Estimates for ideal, clean interfaces

1. rhombohedral LaAlO3(01-12) on a layered perovskite Ca3Ti2O7(100) substrate: surrogate r2SCAN+rVV10 work of separation 1.2 J m-2